According to ML-r²SCAN with HSE06's shift, non-crystalline Hf$_{0.63}$La$_{0.31}$Sc$_{0.06}$O$_{1.815}$ (remark: a learned potential made the glass; this method failed a lab check) has an estimated E$_{g}$ (Tauc) of 5.5 eV.
According to ML-r2SCAN meta-GGA, the lead sulfide Pb$_{4}$S$_{7}$ in No. 5 has an E$_{f}$ of -0.4 eV atom⁻¹.
According to ML-r2SCAN meta-GGA, Zr5Si3 on β-Ga2O3(100) has an interfacial energy per unit area (γ$_{int}$) of -2.2 J/m^2.
According to ML-HSE06 hybrid DFT, ordered Ba$_{1.5}$Ca$_{0.5}$Si(011) in No. 72 (from the bulk band edges) has an E$_{vac}$ − E$_{VBM}$ of 2.6 eV.
According to ML-r²SCAN+rVV10, Cl₂F₄Rb₂Ru in P1, no. 1 has a hole effective mass of 16 m_0.
According to ML-r2SCAN meta-GGA, non-crystalline Sn$_{0.47}$Ge$_{0.41}$Si$_{0.12}$O$_{2}$ (remark: a learned potential made the glass) has a total dielectric constant (electronic + ionic) of 10.
According to ML-r²SCAN+rVV10, the (120) face of indium copper silver sulfide In$_{8}$Cu$_{7}$AgS$_{16}$ in No. 82 has a surface energy of 0.7 J/m^2.
At the ML-r²SCAN+rVV10 level, Ba$_{3}$SiO in No. 63 (remark: without LO-TO splitting) shows a maximum zone-center phonon frequency (no LO-TO splitting) of 324 1/cm.
According to ML-r2SCAN meta-GGA, the actinium gallium aluminum oxide Ac$_{2}$GaAlO$_{6}$ in No. 15 has an effective mass of electrons of 0.4 m_0.
According to ML-HSE06 hybrid DFT, TaNbGe$_{2}$O$_{7}$ in No. 43 has an E$_{f}$ of -2.2 eV atom⁻¹.
At the ML-HSE06 hybrid DFT level, the point defect $\mathrm{Al_{Ti}}$ in barium orthotitanate (Ba$_{2}$TiO$_{4}$) in No. 139 (remark: further charges may be stable) shows an acceptor ionization energy (0/-) of 0.5 eV.
At the ML-DFT (PBEsol) level, the point defect $\mathrm{V_{Hf}}^{0}$ in HfAuZn$_{2}$ intermetallic in No. 139 (hafnium-rich environment) shows a formation energy of 1.3 eV.
At the ML-r²SCAN+rVV10 level, ZnSe(100) (F$\bar{4}$3m)/CdSnAs$_{2}$(110) (I$\bar{4}$2d) (remark: this method failed a lab check) shows a work of interfacial separation of 0.9 J/m^2.
At the ML-r²SCAN+rVV10 level, YBi2Cu3O4Cl in P4mm shows an estimated band gap of 0.0 eV.
At the ML-r²SCAN+rVV10 with HSE06 band edges level, F-43m ZnTe(110) on P21/c Ba2TiO4(10-1) shows a valence-band edge of ZnTe above that of Ba$_{2}$TiO$_{4}$ of 2.6 eV.
According to ML-r²SCAN+rVV10 with HSE06 band edges, the trigonal boria-structured B$_{2}$O$_{3}$(01$\bar{1}$1)/Au(001) interface has a Schottky barrier Φ$_{n}$ of 3.7 eV.
At the ML-r²SCAN+rVV10 level, non-crystalline Hf$_{0.55}$Y$_{0.25}$Sr$_{0.2}$O$_{1.675}$ (remark: a learned potential made the glass) shows a mass density of 7.3 g cm⁻³.
According to ML-r2SCAN meta-GGA, La in dilute solid solution in nickel (Ni) in No. 194 has a heat of solution with respect to the pure elemental solute of 1.9 eV.
At the ML-r2SCAN meta-GGA level, the largely disordered RuZr/amorphous Al$_{2}$O$_{3}$ interface (remark: a learned potential made the glass; this method failed a lab check) shows an effective gate work function φ$_{m}$,eff of 3.7 eV.
At the ML-r²SCAN with HSE06's shift level, non-crystalline Nb$_{0.73}$Mg$_{0.27}$O$_{2.095}$ (remark: a learned potential made the glass; this method failed a lab check) shows an estimated E$_{g}$ (Tauc) of 4.3 eV.
At the ML-r2SCAN meta-GGA level, the (10$\bar{1}$0) face of YScGa$_{2}$Ni$_{4}$ intermetallic in No. 156 shows a surface energy of 1.8 J/m^2.
According to ML-HSE06 hybrid DFT, Cd2Be3Se5 in C2 has an estimated band gap of 3.1 eV.
At the ML-r2SCAN meta-GGA level, the interchange of one Ge atom and one Zn atom in Sr$_{2}$ZnGe$_{2}$SeS$_{6}$ in No. 113 (charge: 0) shows an antisite pair formation energy (nearby sites) of 1.2 eV.
According to ML-r²SCAN+D3, amorphous Ga12As10Te59Se19 (remark: a learned potential made the glass) has an estimated band gap (tail states excluded) of 1.0 eV.